Rough figures, taken from calculations and perturbed at random.

In the approximate HSE06 hybrid DFT description of Ge on Ga's site next to a vacancy of O in beta-Ga2O3 (C2/m) (remark: Ge_Ga–v_O(+3) has rearranged away from the named sites), the metastable (3+/2+) charge transition level below the CBM is 0.79 eV.
Density functional theory with approximate r2SCAN meta-GGA puts the W$_{sep}$ (unrelaxed) for crystalline W3Ru on amorphous ZrO2 with 2 O/nm² between them (remark: a learned potential made the glass) at about 3.81 J/m2.
Approximate r²SCAN+rVV10 with HSE06 band edges valence band offset (Ba$_{3}$SiO$_{5}$ relative to Lu$_{2}$Ti$_{2}$O$_{7}$) for I4/mcm Ba3SiO5(001) on Fd-3m Lu2Ti2O7(100): 1.89 eV.
With exchange and correlation described by approximate HSE06 hybrid DFT, the (2+/0) charge transition level above the VBM for Sr substituting for Hf next to W substituting for Hf in monoclinic hafnia (remark: the host may rearrange around Sr_Hf–W_Hf(+2)) is about 0.76 eV.
Result for Sb substituting for Si next to an interstitial H atom in zinc-blende Si$_{0.5}$Ge$_{0.5}$ (F$\bar{4}$3m, cubic, ordered alloy) (remark: Sb_Si–H_i can rearrange into a lower defect), approximate HSE06 hybrid DFT level, metastable (2+/+) charge transition level above the VBM: 0.51 eV.
What does approximate r²SCAN with HSE06 band edges give for the Schottky barrier to the valence band of the calcium/H-terminated diamond(111) contact (remark: this method failed its lab check)? about 1.39 eV.
This section concerns H as an interstitial at the interface of Al0.25Ga0.75N on GaN(0001) (2.85×10¹⁴ per cm²), whose E(solute at interface) − E(solute in bulk Al$_{0.25}$Ga$_{0.75}$N) in approximate HSE06 hybrid DFT is -0.06 eV.
The approximate r²SCAN+rVV10 W$_{ad}$ (unrelaxed) for the Nb$_{2}$CS$_{2}$/tungsten disulfide monolayer contact is 0.76 J/m2.
For an O-site vacancy next to an interstitial H atom in zircon-type ZrSiO$_{4}$, approximate HSE06 hybrid DFT gives the metastable (3+/2+) charge transition level above the VBM as 3.85 eV.
We consider crystalline Zr3Lu on amorphous HfSiO4 with 4.5 O/nm² between them (remark: a learned potential made the glass; doubtful), for which the approximate r²SCAN with HSE06 band edges Schottky barrier to the valence band is about 4.83 eV.
The segregation energy from bulk Ge obtained with approximate r2SCAN meta-GGA for Cl_i at the GaAs/Ge(110) heterointerface (2D concentration of 1.46×10¹⁴ atoms per cm²) is about -0.4 eV.
Q: What is the approximate HSE06 + SOC conduction band offset (In$_{0.3125}$Al$_{0.6875}$As$_{0.8125}$P$_{0.1875}$ relative to In$_{0.1875}$Al$_{0.8125}$As$_{0.3125}$P$_{0.5}$Sb$_{0.1875}$) for the In$_{0.1875}$Al$_{0.8125}$As$_{0.3125}$P$_{0.5}$Sb$_{0.1875}$–In$_{0.3125}$Al$_{0.6875}$As$_{0.8125}$P$_{0.1875}$ heterointerface, strained to GaAs (001)? A: -0.1 eV.
Method: approximate r2SCAN meta-GGA; property: relative energy of the most stable configuration found at 4.72 Å separation (q = +1, closest pair set to zero); structure: Ca substituting for Y next to an O-site vacancy in cubic yttria (Ia$\bar{3}$, cubic); value: 0.29 eV.
The approximate HSE06 hybrid DFT dopant energy in bulk AlN relative to bulk GaN for Fe_Al or Fe_Ga at the AlN/GaN(0001) interface (2D concentration of 2.85×10¹⁴ atoms per cm²) is about -0.18 eV.
At the approximate r2SCAN meta-GGA level, the W$_{sep}$ (unrelaxed) for crystalline Ti$_{3}$Ir on top of a-HfO$_{2}$, with 2 O/nm² at the interface (remark: a learned potential made the glass) is 4.0 J/m2.
Applied to crystalline W3Zr on amorphous Al2O3 (remark: a learned potential made the glass), approximate r2SCAN meta-GGA gives the W$_{sep}$ (unrelaxed) as about 3.0 J/m2.
We consider the Y$_{0.5}$Bi$_{0.5}$Al$_{0.5}$Lu$_{0.5}$O$_{3}$–silver niobate heterointerface, strained to Y$_{0.5}$Bi$_{0.5}$Al$_{0.5}$Lu$_{0.5}$O$_{3}$ (001) (remark: this method failed a lab check: barrier for electrons), for which the approximate dielectric-dependent hybrid + SOC conduction band offset (AgNbO$_{3}$ relative to Y$_{0.5}$Bi$_{0.5}$Al$_{0.5}$Lu$_{0.5}$O$_{3}$) is -1.9 eV.
Entry for a N-site vacancy in wurtzite gallium(III) nitride: approximate HSE06 hybrid DFT metastable (2+/+) charge transition level above the VBM = 0.5 eV.
